Estimates from a network trained on simulations for known or invented materials (not calculations)

monoclinic Zn₂FeSnP₁₂ (space group C2/m) by ML-DFT (r2SCAN) → mean sound speed 4.26 km/s
Sc2Zr3Si (space group R-3m) by ML-DFT (r2SCAN) → mean sound speed 3.38 km/s
Sc4Co3Cu (space group P4/mmm) by ML-DFT (r2SCAN) → mean sound speed 3.64 km/s
cubic Zn₄OS₃ (space group P-43m) by ML-DFT (r2SCAN) → mean sound speed 3.17 km/s
tetragonal TiMnCo₄Pd₂ (space group P4/mmm) by ML-DFT (r2SCAN) → mean sound speed 3.34 km/s
Hf4TiRu5 (space group P4/mmm) by ML-DFT (r2SCAN) → mean sound speed 3.23 km/s
tetragonal CoNi₂Ir₅ (space group I4/mmm) by ML-DFT (r2SCAN) → mean sound speed 3.30 km/s
YAgIn (space group P-62m) by ML-DFT (r2SCAN) → mean sound speed 2.50 km/s
monoclinic BaVO₂(PO₄) (space group P2₁/c) by ML-DFT (r2SCAN) → mean sound speed 3.16 km/s
Ta8Ga12Cu3P (space group Pmn21) by ML-DFT (r2SCAN) → mean sound speed 3.27 km/s
V16H8S4Se4 (space group P-1) by ML-r2SCAN+rVV10 → mean sound speed 3.64 km/s
triclinic Zn₃Al₂Ge₃ (space group P-1) by ML-DFT (r2SCAN) → mean sound speed 2.66 km/s
Ba2MgPd3Zr4 (space group P-4m2) by ML-DFT (r2SCAN) → mean sound speed 2.13 km/s
triclinic C₅F₆N₄ (space group P-1) by ML-r2SCAN+rVV10 → mean sound speed 1.92 km/s
AgScS2 (space group P-3m1) by ML-DFT (r2SCAN) → mean sound speed 2.38 km/s
tetragonal Ba₂Au₇Si (space group P-4m2) by ML-DFT (r2SCAN) → mean sound speed 1.206 km/s